Compound, Theory, Remark, Result
InxAl1−xP (x = 0.5)/GaAs1−xPx (x = 0.375) interface on Al0.5625Ga0.4375P(001), ML-HSE06 + SOC, this method failed a lab check, ΔE_c (GaAs0.625P0.375 relative to In0.5Al0.5P) 0.43 eV
In0.3125Al0.4375Ga0.25As/GaAs1−xPx (x = 0.25) interface on InP(001), ML-HSE06 + SOC, this method failed a lab check, ΔE_c (GaAs0.75P0.25 relative to In0.3125Al0.4375Ga0.25As) -0.12 eV
In0.4375Ga0.5625As0.9375Sb0.0625/MgS0.4375Te0.5625 on InP0.75Sb0.25(001), ML-HSE06 + SOC, this method failed a lab check, ΔE_c (MgS0.4375Te0.5625 relative to In0.4375Ga0.5625As0.9375Sb0.0625) 1.46 eV
AlxGa1−xSb (x = 0.0625)/Hg0.125Cd0.875S0.4375Se0.5625 interface on ZnTe(001), ML-HSE06 + SOC, this method failed a lab check, ΔE_c (Hg0.125Cd0.875S0.4375Se0.5625 relative to Al0.0625Ga0.9375Sb) -0.80 eV
InP/GaAs1−xPx (x = 0.625) interface on GaAs(001), ML-HSE06 + SOC, this method failed a lab check, ΔE_c (GaAs0.375P0.625 relative to InP) 0.36 eV
CdSe/InxGa1−xSb (x = 0.1875) interface on GaSb(001), ML-HSE06 + SOC, this method failed a lab check, ΔE_c (In0.1875Ga0.8125Sb relative to CdSe) 0.53 eV
InAs1−xPx (x = 0.4375)/ZnxMg1−xSe (x = 0.3125) interface on GaSb(001), ML-HSE06 + SOC, this method failed a lab check, ΔE_c (Zn0.3125Mg0.6875Se relative to InAs0.5625P0.4375) 0.94 eV
Ge/In0.5Al0.4375Ga0.0625P interface on GaAs(110), ML-HSE06 + SOC, this method failed a lab check, ΔE_c (In0.5Al0.4375Ga0.0625P relative to Ge) 0.17 eV
InxGa1−xAs (x = 0.125)/GaAs0.25P0.5Sb0.25 interface on Ge(110), ML-HSE06 + SOC, this method failed a lab check, ΔE_c (GaAs0.25P0.5Sb0.25 relative to In0.125Ga0.875As) 0.40 eV
InAs/MgSe1−xTex (x = 0.75) interface on In0.875Al0.125As(110), ML-HSE06 + SOC, this method failed a lab check, ΔE_c (MgSe0.25Te0.75 relative to InAs) 1.55 eV
In0.625Ga0.375As/AlAs0.8125Sb0.1875 on GaAs(001), ML-HSE06 + SOC, this method failed a lab check, ΔE_c (AlAs0.8125Sb0.1875 relative to In0.625Ga0.375As) 0.54 eV
AlxGa1−xP (x = 0.75)/AlxGa1−xAs (x = 0.3125) interface on Ge(110), ML-HSE06 + SOC, this method failed a lab check, ΔE_c (Al0.3125Ga0.6875As relative to Al0.75Ga0.25P) 0.31 eV
In0.9375Al0.0625As0.6875Sb0.3125/InAs1−xPx (x = 0.25) interface on Al0.5625Ga0.4375Sb(001), ML-HSE06 + SOC, this method failed a lab check, ΔE_c (InAs0.75P0.25 relative to In0.9375Al0.0625As0.6875Sb0.3125) -0.06 eV
GaAs/In0.4375Ga0.5625As0.3125P0.6875 on Ge(001), ML-HSE06 + SOC, this method failed a lab check, ΔE_c (In0.4375Ga0.5625As0.3125P0.6875 relative to GaAs) 0.04 eV
InxGa1−xAs (x = 0.8125)/AlAs interface on InP(110), ML-HSE06 + SOC, this method failed a lab check, ΔE_c (AlAs relative to In0.8125Ga0.1875As) 0.81 eV
Al0.375Ga0.625As0.6875P0.3125/AlAs interface on InP(001), ML-HSE06 + SOC, this method failed a lab check, ΔE_c (AlAs relative to Al0.375Ga0.625As0.6875P0.3125) -0.02 eV
InxGa1−xAs (x = 0.5)/InAs1−xPx (x = 0.9375) interface on GaSb(001), ML-HSE06 + SOC, this method failed a lab check, ΔE_c (InAs0.0625P0.9375 relative to In0.5Ga0.5As) 0.36 eV
AlxGa1−xAs (x = 0.125)/In0.375Al0.625As0.6875P0.3125 interface on GaAs(001), ML-HSE06 + SOC, this method failed a lab check, ΔE_c (In0.375Al0.625As0.6875P0.3125 relative to Al0.125Ga0.875As) 0.11 eV
In0.1875Al0.0625Ga0.75As/GaAs0.375P0.625 on Al0.1875Ga0.8125As0.125P0.875(001), ML-HSE06 + SOC, this method failed a lab check, ΔE_c (GaAs0.375P0.625 relative to In0.1875Al0.0625Ga0.75As) 0.31 eV
InxAl1−xN (x = 0.125)/In0.25Al0.125Ga0.625N interface on GaN(0001), ML-HSE06 + SOC, this method failed a lab check, ΔE_c (In0.25Al0.125Ga0.625N relative to In0.125Al0.875N) -1.15 eV
In0.3125Al0.625Ga0.0625Sb/In0.1875Al0.4375Ga0.375Sb interface on InAs(110), ML-HSE06 + SOC, this method failed a lab check, ΔE_c (In0.1875Al0.4375Ga0.375Sb relative to In0.3125Al0.625Ga0.0625Sb) -0.05 eV
Al0.625Ga0.375As0.6875P0.3125/InxGa1−xAs (x = 0.5625) interface on In0.125Ga0.875P(110), ML-HSE06 + SOC, this method failed a lab check, ΔE_c (In0.5625Ga0.4375As relative to Al0.625Ga0.375As0.6875P0.3125) -0.40 eV
CdS0.5Se0.5/Al0.625Ga0.375As0.6875Sb0.3125 on In0.8125Al0.1875As(110), ML-HSE06 + SOC, this method failed a lab check, ΔE_c (Al0.625Ga0.375As0.6875Sb0.3125 relative to CdS0.5Se0.5) 0.75 eV
ZnxCd1−xSe (x = 0.375)/AlxGa1−xSb (x = 0.9375) interface on AlSb(110), ML-HSE06 + SOC, this method failed a lab check, ΔE_c (Al0.9375Ga0.0625Sb relative to Zn0.375Cd0.625Se) 1.31 eV
AlxGa1−xAs (x = 0.625)/ZnxCd1−xS (x = 0.6875) interface on Ge(110), ML-HSE06 + SOC, this method failed a lab check, ΔE_c (Zn0.6875Cd0.3125S relative to Al0.625Ga0.375As) -0.58 eV
ZnxCd1−xSe (x = 0.375)/Zn0.0625Cd0.5625Mg0.375Se interface on Ge(110), ML-HSE06 + SOC, this method failed a lab check, ΔE_c (Zn0.0625Cd0.5625Mg0.375Se relative to Zn0.375Cd0.625Se) 0.19 eV
In0.375Al0.25Ga0.375N/AlP interface on AlN(0001), ML-HSE06 + SOC, this method failed a lab check, ΔE_c (AlP relative to In0.375Al0.25Ga0.375N) 0.55 eV
AlxGa1−xAs (x = 0.25)/AlAs1−xSbx (x = 0.375) interface on AlAs(001), ML-HSE06 + SOC, this method failed a lab check, ΔE_c (AlAs0.625Sb0.375 relative to Al0.25Ga0.75As) -0.11 eV
InP/AlAs1−xSbx (x = 0.375) interface on GaP0.3125Sb0.6875(001), ML-HSE06 + SOC, this method failed a lab check, ΔE_c (AlAs0.625Sb0.375 relative to InP) 0.54 eV
In0.25Ga0.75As0.75Sb0.25/In0.125Ga0.875As0.125Sb0.875 interface on AlSb(001), ML-HSE06 + SOC, this method failed a lab check, ΔE_c (In0.125Ga0.875As0.125Sb0.875 relative to In0.25Ga0.75As0.75Sb0.25) 0.47 eV
InAs1−xPx (x = 0.375)/InxAl1−xAs (x = 0.4375) interface on InP(001), ML-HSE06 + SOC, this method failed a lab check, ΔE_c (In0.4375Al0.5625As relative to InAs0.625P0.375) 0.61 eV
InxGa1−xP (x = 0.5625)/ZnS1−xSex (x = 0.8125) interface on GaAs(110), ML-HSE06 + SOC, this method failed a lab check, ΔE_c (ZnS0.1875Se0.8125 relative to In0.5625Ga0.4375P) -0.05 eV